Estimates for ideal, clean interfaces

When the Pb (001)/AlF₃ (101̄0) interface is calculated with ML-predicted r2SCAN+rVV10 (remark: this method failed a lab check: a work of adhesion's change between two substrates), the work of separation is 0.2 J m⁻². We ran ML-predicted r2SCAN+rVV10 on a body-centered tetragonal In (101)/trigonal MgBr₂ (0001) stack (remark: this method failed a lab check: work of separation) and found that its work of separation is 0.2 J m⁻². When a tetragonal NbP (101)/cubic Tl₂PtCl₆ (111) stack is calculated with ML-predicted r2SCAN+rVV10 (remark: this method failed a lab check: work of separation), the work of separation is 1.5 J m⁻². We ran ML-predicted r2SCAN+rVV10 on a hexagonal TaSi₂ (0001)/β-TeO₃ (0001) stack (remark: this method failed a lab check: work of separation) and found that its work of separation is 5.2 J m⁻². When Pm-3m CuAu3(110) on P6/mmm BaAg5(0001) is calculated with ML-predicted r2SCAN+rVV10, the work of separation is 2.3 J m⁻². We ran ML-predicted r2SCAN+rVV10 on the Sc (0001)/Sc-ended ScB₂ (112̄1) interface (remark: this method has passed no lab check, and failed one on pairs that react) and found that its work of separation is 2.4 J m⁻². When an orthorhombic Sr₃As₄ (110)/cubic CrN (100) stack is calculated with ML-predicted r2SCAN+rVV10, the work of separation is 1 J m⁻². We ran ML-predicted r2SCAN+rVV10 on a bcc Ta (111)/bcc W (110) stack and found that its work of separation is 5.4 J m⁻². When a cubic TiIr₃ (110)/rhombohedral Bi₂GeTe₄ (0001) stack is calculated with ML-predicted r2SCAN+rVV10 (remark: this method failed a lab check: work of separation), the work of separation is 2.3 J m⁻². When a L10 NbIr (101)/CsCl-type SmRh (100) stack is calculated with ML-predicted r2SCAN+rVV10, the work of separation is 4.2 J m⁻². When the CuZn (110)/corundum-structured In₂O₃ (112̄0) interface is calculated with ML-predicted r2SCAN+rVV10 (remark: this method failed a lab check: a work of adhesion's change between two substrates), the work of separation is 1.3 J m⁻². We ran ML-predicted r2SCAN+rVV10 on the In (101)/MoSi₂ (001) interface (remark: this method has passed no lab check, and failed one on pairs that react) and found that its work of separation is 1.7 J m⁻². When a fcc Au (110)/delafossite PtCoO₂ (0001) stack is calculated with ML-predicted r2SCAN+rVV10, the work of separation is 3.7 J m⁻². We ran ML-predicted r2SCAN+rVV10 on P6/mmm ZrB2(10-11) on Pm-3m Ba3SnO(110) and found that its work of separation is 1.1 J m⁻². When a rhombohedral Al₄C₃ (0001)/cubic CsF (100) stack is calculated with ML-predicted r2SCAN+rVV10, the work of separation is 0.6 J m⁻². We ran ML-predicted r2SCAN+rVV10 on a tetragonal NbAs (101)/bcc Cr (100) stack and found that its work of separation is 3.1 J m⁻².